Estimated by a model fitted to DFT

Fm-3m TiC(100)/P-3m1 PdTe2(0001) / ML-r2SCAN+rVV10 / work of interfacial separation: 0.8 J/m2
I4/mcm Ta2Ni(211)/Fm-3m Ir(100) / ML-r2SCAN+rVV10 / work of interfacial separation: 6.9 J/m2
Pm-3m MgAu(110)/P-42_1m AgYTe2(101) / ML-r2SCAN+rVV10 (remark: this method failed a lab check: work of separation) / work of interfacial separation: 0.9 J/m2
I4/mcm Mo2B(001)/Fm-3m Ba2MgWO6(100) / ML-r2SCAN+rVV10 (remark: this method failed a lab check: work of separation) / work of interfacial separation: 3.3 J/m2
Fm-3m CoSi2(110)/Pm-3m NdHg(111) / ML-r2SCAN+rVV10 / work of interfacial separation: 2.7 J/m2
Cmcm ZrSi(001)/Pm-3m YMg(110) / ML-r2SCAN+rVV10 / work of interfacial separation: 2.1 J/m2
Pb(111) coating on TiSi(110) / ML-r2SCAN+rVV10 (remark: this method has passed no lab check, and failed one on pairs that react) / work of separation (WoS): 1.3 J/m2